Surrogate-model predictions

surrogate HSE06 predicts that the F_O-Ti_Sc pair in bixbyite Sc2O3 has a binding energy with pair and constituents neutral of 0.92 eV.
estimated HSE06 gives the La_Hf-Li_Hf pair in monoclinic HfO2 a reaction energy gain for La_Hf(-1) + Li_Hf(0) → La_Hf–Li_Hf(-1) of 1.16 eV.
ML-estimated HSE06 gives interstitial Fe in the first coordination shell of F at an interstitial site in α-Al2O3 a binding energy of the pair in charge state -1 of 0.41 eV.
surrogate HSE06 predicts that S occupying one O site as a nearest neighbour of substitutional Si on the Sr site in tetragonal SrTiO3 has an energy lowering upon pairing, S_O(0) + Si_Sr(0) → S_O–Si_Sr(0) of 0.52 eV.
ML-HSE06 predicts that a complex of a S_O substitution and Y in place of one Hf atom in zircon-type HfSiO4 has a pair binding energy at total charge +4 of 1.47 eV.
surrogate HSE06 predicts that a single Sn atom replacing Al as a nearest neighbour of substitutional Sr on the Al site in wurtzite AlN has a charge-conserving binding energy for Sn_Al(+1) + Sr_Al(+1) → Sn_Al–Sr_Al(+2) of -0.2 eV.
ML-HSE06 predicts that Y at a Si site next to a Li atom at an interstitial site in α-quartz SiO2 has a binding energy for Y_Si(-1) + Li_i(+1) → Y_Si–Li_i(0) of 1.51 eV.
ML-estimated HSE06 predicts that a nearest-neighbor pair of an extra, interstitial lithium atom and oxygen substituting for fluorine in fluorite CaF2 has a pair binding energy for a Fermi level at mid-gap of 1.19 eV.
surrogate HSE06 gives the nearest-neighbour configuration of one Na atom in place of a host Ga atom and substitutional Ge on the Ga site in monoclinic Ga2O3 an association energy for Ge_Ga(+1) + Na_Ga(0) → Ge_Ga–Na_Ga(+1) of 0.31 eV.
surrogate HSE06 gives substitutional Mg on the Ga site and a single Be interstitial on neighbouring sites in zinc-blende GaP an energy lowering upon pairing, Mg_Ga(-1) + Be_i(+2) → Mg_Ga–Be_i(+1) of 1.12 eV.
ML-HSE06 predicts that Zn on the La site beside Hf on the La site in hexagonal La2O3 has a binding energy (attraction positive) for Hf_La(+1) + Zn_La(0) → Hf_La–Zn_La(+1) of 0.35 eV.
surrogate HSE06 gives C occupying one Si site with Zn substituting for Si as its nearest neighbour in zinc-blende SiGe (an ordered alloy) an energy released by the reaction C_Si(0) + Zn_Si(-2) → C_Si–Zn_Si(-2) of 0.14 eV.
ML-estimated HSE06 gives one Cl atom in an interstitial position immediately neighbouring Cr at an interstitial site in diamond cubic Si [Fd-3m] a Fermi-level-dependent binding energy at the conduction band's bottom of 1.07 eV.
estimated HSE06 gives a nearest-neighbor pair of a Li_i interstitial and an extra, interstitial Cl atom in anatase TiO2 a pair binding energy (Cl_i(-1) + Li_i(+1) → Cl_i–Li_i(0)) of 0.34 eV.
estimated HSE06 gives the H interstitial and substitutional Ag on the Si site on neighbouring sites in beta-Si3N4 a binding energy (positive if they attract) (Ag_Si(-1) + H_i(+1) → Ag_Si–H_i(0)) of 1.59 eV.
surrogate HSE06 hybrid DFT predicts that Na on Al's site next to interstitial vanadium (V, which isn't a vacancy) in zinc-blende AlAs [F-43m] has an E<sub>b</sub> for Na<sub>Al</sub><sup>2-</sup> + vanadium<sub>i</sub><sup>2+</sup> ⇌ (Na<sub>Al</sub>–vanadium<sub>i</sub>)<sup>0</sup> (positive = bound) of 1.89 eV.
estimated HSE06 gives the As-on-S substitution directly beside an extra F atom between lattice sites in 2H-MoS2 [P63/mmc] a binding energy of the -2 complex of -0.35 eV.
ML-estimated hybrid DFT (HSE06) gives a vacancy of O next to interstitial vanadium (V, which isn't a vacancy) in α-quartz GeO2 [P3121] a binding energy Eb ((V_O–vanadiumᵢ)•• from V_O× + vanadiumᵢ••, positive = bound) of 0.5 eV.
ML-HSE06 gives a complex of a S_C substitution and a S atom occupying a Si site in 3C-SiC a binding energy (positive if they attract) (S_C(+2) + S_Si(0) + 2 e⁻ → S_C–S_Si(0)) of 1.58 eV.
estimated HSE06 gives a complex of substitutional Si on the O sublattice and a Cu atom at an interstitial site in rutile SnO2 a neutral complex dissociation energy of 1.79 eV.
surrogate HSE06 predicts that Hf on the Cd sublattice next to Sr substituting for Cd in zinc-blende CdTe has a E_B (neutral) of 0.07 eV.
surrogate HSE06 gives the 1NN complex of the Ca_Ga substitutional defect with Sn at a site normally held by Ga in zinc-blende GaAs [F-43m] a binding energy (positive if they attract) (Fermi level at mid-gap) of 0.26 eV.
estimated HSE06 predicts that yttrium substituting for indium beside sulfur on the oxygen site in bixbyite In2O3 has a stabilization energy of the pair in S_O(+2) + Y_In(0) → S_O–Y_In(+2) of 0.01 eV.
surrogate HSE06 predicts that Ba replacing a W atom next to Nb substituting for W in bulk 2H-WS2 has an energy lowering upon pairing, Ba_W(-2) + Nb_W(-1) → Ba_W–Nb_W(-3) of -0.96 eV.
ML-estimated HSE06 gives Fe on Cu's site next to Mg on Cu's site in Cu2O [Pn-3m] a complex binding energy, Fe_Cu(0) + Mg_Cu(0) → Fe_Cu–Mg_Cu(0) of 0.48 eV.
ML-predicted HSE06 predicts that the nearest-neighbour pair of Y on the Ga sublattice and the Y-on-Ga substitution in wurtzite GaN has a binding energy (positive if they attract) (between neutral defects) of -0.11 eV.
ML-HSE06 gives a nearest-neighbor pair of an extra, interstitial O atom and F replacing an O atom in monoclinic ZrO2 [P21/c] a binding energy for E_F pinned at the conduction band's bottom of 0.98 eV.
surrogate HSE06 predicts that Mg at a Zn site next to a S vacancy in zinc-blende ZnS has a binding energy (Fermi level at the valence band's top) of 0.07 eV.
ML-predicted HSE06 gives Fe in place of one In atom beside a Br atom occupying an O site in InGaZnO4 [P2/m] (an ordered alloy) an energy released by the reaction Br_O(+1) + Fe_In(+1) → Br_O–Fe_In(+2) of 0.29 eV.
ML-predicted HSE06 gives an extra, interstitial copper atom beside sulfur on the carbon site in diamond an association energy for S_C(0) + Cu_i(0) → S_C–Cu_i(0) of 2.43 eV.
ML-predicted HSE06 gives an interstitial Na atom in the first coordination shell of a single Cu interstitial in diamond-cubic Ge [Fd-3m] a binding energy, neutral complex from neutral partners of 0.09 eV.
surrogate HSE06 predicts that the Cu_Sn-Cu_Sn pair in tetragonal SnO has an energy gain upon Cu_Sn(0) + Cu_Sn(+1) → Cu_Sn–Cu_Sn(+1) of 0.67 eV.